# Machine-learning estimates (not simulated directly)

At the ML-r2SCAN meta-GGA level, MgAg5Ga (P4/mmm) shows a K_0 of 87 GPa.